These calculated values have been blurred a little, so none is exact

- wurtzite GaN in P63mc, Cd substituting for Ga next to P replacing a N atom: approximate HSE06 (remark: Cd_Ga–P_N(+5) can rearrange into a lower defect; Cd_Ga–P_N(+5) may not be converged; Cd_Ga–P_N(+4) can rearrange into a lower defect; Cd_Ga–P_N(+4) may not be converged; Cd_Ga–P_N can rearrange into a lower defect) thermodynamic charge transition level (+5/+4) from the valence band 0.5 eV
- silicon, Bi on Si's site next to interstitial C: approximate HSE06 (remark: the host may rearrange around Bi_Si–C_i(0); the host may rearrange around Bi_Si–C_i(-1)) 0/-1 thermodynamic level (from VBM) 0.61 eV
- w-AlN, Hf on Al's site next to Sc on Al's site: approximate HSE06 location of ε(0/-1) above the valence band edge 4.49 eV
- 4H-SiC, C monovacancy adjacent to Mg on the Si sublattice: approximate HSE06 (remark: at or just beyond a band edge in HSE06) ε(+2/+1) above the valence band maximum -0.56 eV
- monoclinic HfO2, Ti_Hf substitution paired with a hafnium vacancy: approximate HSE06 (remark: the host may rearrange around Ti_Hf–v_Hf(0); the host may rearrange around Ti_Hf–v_Hf(-1); Ti_Hf–v_Hf can rearrange into a lower defect) thermodynamic 0/-1 level above the valence band 2.67 eV